Estimated by a model fitted to DFT

compound; functional; remark; interfacial work of separation [J/m²]
Ba₂ZnBi₂(010) [Ibam]/CdS(112̄0) [P6₃mc] stack; ML-predicted r²SCAN+rVV10; -; 0.92
LaPd₃(111) [Pm3̄m]/K₂S(111) [Fm3̄m] stack; ML-predicted r²SCAN+rVV10; this method failed a lab check: work of separation; 0.57
LiBr(100) [Fm3̄m]/NaInS₂(101̄4) [R3̄m] stack; ML-predicted r²SCAN+rVV10; -; 0.62
WB(001) [I4₁/amd]/Nd₂O₃(011̄1) [P3̄m1] stack; ML-predicted r²SCAN+rVV10; this method failed a lab check: work of separation; 1.47
IrGe₄(101̄1) [P3₁21]/ZnCl₂(110) [Pna2₁] stack; ML-predicted r²SCAN+rVV10; this method failed a lab check: work of separation; 0.41
Pm-3m PdCu3(100) on Fm-3m Au(111); ML-predicted r²SCAN+rVV10; -; 3.17
Ta(110) [Im3̄m]/YNi₂(111) [Fd3̄m] stack; ML-predicted r²SCAN+rVV10; -; 3.45
TiP₂S₆(100) [Fdd2]/Cu₂ZnSnS₄(100) [I4̄] stack; ML-predicted r²SCAN+rVV10; -; 0.62
Nb(110) bonded to NbSi₂(112̄1) (C40 structure); ML-predicted r²SCAN+rVV10; this method has passed no lab check, and failed one on pairs that react; 4.19
P4/nmm NdOCl(001) on Cmc21 SrBi2Ta2O9(100); ML-predicted r²SCAN+rVV10; -; 0.8
Pbcn Mo2C(010) on R-3m Sr3P2O8(01-12); ML-predicted r²SCAN+rVV10; this method failed a lab check: work of separation; 1.47
TaSi₂(0001) [P6₄22]/Ga₂O₃(011̄2) [R3̄c] stack; ML-predicted r²SCAN+rVV10; this method failed a lab check: work of separation; 1.98
P63/mmc PtSb(10-10) on P6/mmm LaGa2(0001); ML-predicted r²SCAN+rVV10; -; 2.27
Fm-3m CaO(100) on Pmn21 AgCd2GaS4(100); ML-predicted r²SCAN+rVV10; -; 0.71
Pnma CsPbBr3(010) on Fm-3m NaBr(100); ML-predicted r²SCAN+rVV10; -; 0.37
LuTaO₄(010) [P2/c]/PrNbO₄(221̄) [C2/c] stack; ML-predicted r²SCAN+rVV10; -; 1.49
CuPd(110) bonded to ZnTiO₃(0001) (ilmenite structure); ML-predicted r²SCAN+rVV10; this method failed a lab check: a work of adhesion's change between two substrates; 1.23
AlAs(110) [F4̄3m]/BaB₂Se₆(001) [Cmce] stack; ML-predicted r²SCAN+rVV10; -; 0.27
Cr₃C₂(001) [Pnma]/Co₂AlSi₂(0001) [P3̄m1] stack; ML-predicted r²SCAN+rVV10; -; 3.9
Ir(100) [Fm3̄m]/BaF₂(111) [Fm3̄m] stack; ML-predicted r²SCAN+rVV10; this method failed a lab check: work of separation; 0.65
Ti₂Se(100) [Pnnm]/MoSi₂(001) [I4/mmm] stack; ML-predicted r²SCAN+rVV10; -; 2.91
Im-3m W(110) on Fm-3m Rh(111); ML-predicted r²SCAN+rVV10; -; 5.93
ScPd₃(111) [Pm3̄m]/Hf₃Al₃C₅(0001) [P6₃/mmc] stack; ML-predicted r²SCAN+rVV10; -; 3.63
I41/amd YSi2(001) on Im-3m Ta(110); ML-predicted r²SCAN+rVV10; -; 4.41
YB₂(101̄1) [P6/mmm]/Ag(110) [Fm3̄m] stack; ML-predicted r²SCAN+rVV10; -; 2.03
Be(0001) on TiAl-ended Ti3AlC(111) (antiperovskite structure); ML-predicted r²SCAN+rVV10; this method has passed no lab check, and failed one on pairs that react; 3.79
RbHoO₂(0001) [R3̄m]/TlInTe₂(110) [I4/mcm] stack; ML-predicted r²SCAN+rVV10; -; 0.39
CaMg₂Sb₂(0001) [P3̄m1]/K₂Pt(111) [Fm3̄m] stack; ML-predicted r²SCAN+rVV10; -; 0.64
P-3m1 CaCd2Sb2(0001) on Fd-3m Si(100); ML-predicted r²SCAN+rVV10; -; 1.28
Nb₃Te(110) [Pm3̄n]/Ti₂GaC(0001) [P6₃/mmc] stack; ML-predicted r²SCAN+rVV10; -; 3.94
Pd₃Sn(110) [Pm3̄m]/YPt₃(110) [Pm3̄m] stack; ML-predicted r²SCAN+rVV10; -; 4.16
HoHg(110) [Pm3̄m]/AuSn(101̄1) [P6₃/mmc] stack; ML-predicted r²SCAN+rVV10; -; 2.11